Machine-learning estimates for possibly hypothetical materials (not simulated directly):

With ML-hybrid DFT (HSE06), we obtain for the (100) surface of YCrSe3 in Pnma (from the bulk band edges) an ionization energy of 5.74 eV.
With ML-DFT (r2SCAN), we obtain for C5Mn2Ta4 in C2/m an E_form of -0.50 eV/atom.
Calculations on InLa2NiO6 in P21/c with ML-r²SCAN+U yield a B0 of 157 GPa.
With ML-r²SCAN with HSE06's shift, we obtain for a-Ga31Se69 (remark: a learned potential made the glass; this method failed a lab check) an estimated Tauc gap energy ET of 1.51 eV.
Calculations on LaH2 on InAlAs2(001) with ML-DFT (r2SCAN) yield an interfacial energy σ of -0.86 J m⁻².
With ML-HSE06 + spin-orbit coupling, we obtain for the ZnSSe (81.25% Se)/InGaP (81.25% In) heterojunction, strained to AlAs0.5625P0.4375 (001) (remark: this method failed a lab check) a valence-band edge of ZnS0.1875Se0.8125 above that of In0.8125Ga0.1875P of -0.63 eV.
With ML-HSEsol, we obtain for MgPH in Cm an estimated bandgap of 2.44 eV.
Calculations on amorphous Si63Mg37 oxynitride with 32% N with ML-DFT (r2SCAN) (remark: a learned potential made the glass) yield a ΔE_form of -2.27 eV/atom.
Calculations on the (107) surface of Zr3Co2Rh2 in I4/mmm with ML-DFT (r2SCAN) yield an E_surf of 1.99 J m⁻².
With ML-r²SCAN+rVV10 with HSE06 band edges, we obtain for Pnma SrH2(001) on P42/mnm CoF2(100), fit 2 a valence-band edge of SrH2 above that of CoF2 of 0.80 eV.
Calculations on the (110) facet of Ni3O7 in I4/mmm with ML-RPBE yield a RPBE-calculated adsorption energy E_ads for CO of -0.63 eV.
Calculations on CsRbBi2O4 in C2 with ML-DFT (r2SCAN) yield an effective mass of holes of 2.82 m_e.
Calculations on Sr_i migration in O7Sr3Ti2 in Cmcm (ion charge: 2, path: the easiest) with ML-HSE06 on a learned potential's paths yield a migration energy of 1.27 eV.
With ML-r²SCAN+rVV10, we obtain for Ba2Bi3W6N9 in Cm an E_form of -0.62 eV/atom.
Calculations on AuCl14H2NaTeZr in R3m with ML-r²SCAN+rVV10 yield an effective mass of holes of 5.1 m_e.
Calculations on N6Sr7Zr in Pbcn with ML-DFT (r2SCAN) yield a static εr of 18.9.